Estimates from a network trained on simulations (not calculations).

ML-DFT-r2SCAN gives Sr₂YGeB₃O₉ (No. 11) a clamped-ion permittivity ε∞ computed with the r2SCAN functional of 3.24.

ML-DFT-r2SCAN predicts that Mg₂SnS₄ (No. 82) has a clamped-ion permittivity ε∞ computed with the r2SCAN functional of 4.53.

ML-DFT-HSE06 predicts that Ac₂TeO₆ (No. 131) has a high-frequency dielectric constant of 3.58.

ML-DFT-r2SCAN gives ScAuSn (No. 216) a high-frequency dielectric constant of 18.9.

ML-r²SCAN and r²SCAN+rVV10 gives silver tetrabromoaluminate (No. 14) a high-frequency dielectric constant of 3.30.

ML-DFT-r2SCAN gives K2Eu3Mg2H12 (R-3m) a clamped-ion permittivity ε∞ computed with the r2SCAN functional of 4.67.

ML-DFT-HSE06 gives BaMo₂O₆ (No. 12) a high-frequency dielectric constant of 4.24.

ML-DFT-HSE06 gives Tl6SeS2 (P31m) a high-frequency dielectric constant of 11.3.

ML-r²SCANh gives Ba₈Sr₄N₆O₃ (No. 227) a high-frequency dielectric constant of 5.60.

ML-DFT-HSE06 predicts that Sc₂IF₅ (No. 123) has a high-frequency dielectric constant of 2.64.

ML-r²SCANh predicts that Li₂Sn₂TeS₂ (No. 166) has a high-frequency dielectric constant of 10.7.

ML-DFT-r2SCAN predicts that K₃Sr₄Ca₂Mg₆Al₃N₁₂ (No. 12) has a clamped-ion permittivity ε∞ computed with the r2SCAN functional of 4.93.

ML-DFT-r2SCAN gives HfNF (Pmmn) a clamped-ion permittivity ε∞ computed with the r2SCAN functional of 4.78.

ML-DFT-HSE06 gives CaAlO(BO3) (Ccc2) a high-frequency dielectric constant of 2.47.

ML-DFT-HSE06 predicts that Rb₄CaLaCl₈O₄ (No. 1) has a high-frequency dielectric constant of 2.51.

ML-DFT-HSE06 gives Sr₂CrTaO₆ (No. 99) a high-frequency dielectric constant of 4.39.

ML-DFT-r2SCAN predicts that Y₂Ta₃Nb₃O₁₂ (No. 193) has a high-frequency dielectric constant of 8.1.

ML-DFT-r2SCAN predicts that AlCdSi₅AgO₁₃ (No. 150) has a clamped-ion permittivity ε∞ computed with the r2SCAN functional of 2.72.

ML-r²SCAN and r²SCAN+rVV10 gives AgMoH16C19N3O6 (C2) a high-frequency dielectric constant of 3.14.

ML-r²SCAN+U and HSE06 gives Cu3(PO4)2 (P21/c) a high-frequency dielectric constant of 3.34.

ML-DFT-r2SCAN predicts that CaSn2O3 (Pnma) has a high-frequency dielectric constant of 5.56.

ML-DFT-r2SCAN predicts that Ba₃ZnTaNbO₉ (No. 33) has a clamped-ion permittivity ε∞ computed with the r2SCAN functional of 4.48.

ML-r²SCAN and HSE06 gives SrCaSc2O5 (P21/m) a high-frequency dielectric constant of 3.78.

ML-DFT-r2SCAN gives LiCaP (No. 62) a clamped-ion permittivity ε∞ computed with the r2SCAN functional of 7.14.

ML-DFT-HSE06 predicts that C12H12N2Te2 (P-1) has a high-frequency dielectric constant of 3.86.

ML-r²SCAN and r²SCAN+rVV10 predicts that CaBi₂O₄ (No. 12) has a high-frequency dielectric constant of 4.86.

ML-DFT-r2SCAN predicts that RbTlBr₃Cl (No. 15) has a clamped-ion permittivity ε∞ computed with the r2SCAN functional of 3.44.

ML-DFT-r2SCAN gives In₃₂Sb₁₆P₁₅As (No. 82) a clamped-ion permittivity ε∞ computed with the r2SCAN functional of 12.8.

ML-PBEsol+U predicts that AsPO₄ (No. 147) has a high-frequency dielectric constant of 3.23.

ML-DFT-HSE06 predicts that Cs₂Ba₇Y₂B₁₈O₄₀ (No. 7) has a high-frequency dielectric constant of 2.65.

ML-r²SCAN+U and HSE06 predicts that Li₃MnNbO₆ (No. 5) has a high-frequency dielectric constant of 4.49.

ML-DFT-r2SCAN gives Ba4TiO6 (R-3c) a clamped-ion permittivity ε∞ computed with the r2SCAN functional of 4.36.